Formula & Theory & Remark & Work of separation with slabs frozen at the interface geometry [J/m^2] \\
\hline
crystalline Ni3Cd on amorphous SiO2 & ML-r2SCAN & a learned potential made the glass & 0.47 \\
Ir₃Cu gate electrode on amorphous ZrO₂ & ML-r2SCAN & a learned potential made the glass & 1.86 \\